At the ML-r2SCAN level, Bi2Ca2F9H3Li2 (space group P-1) shows an electron Frohlich coupling of 6.0.
At the ML-r2SCAN level, Ge4HfRh4Y (space group P4/mmm) shows an interband ε2 (3 eV) of 12.1.
According to ML-r2SCAN, Hf4MgSc4 (space group I4/mmm) has a width of hyperbolic range of 0.000 eV.
According to ML-r2SCAN, Sr3CdO4 (space group F-43m) has a Debye temperature of the mean phonon frequency of 454 K.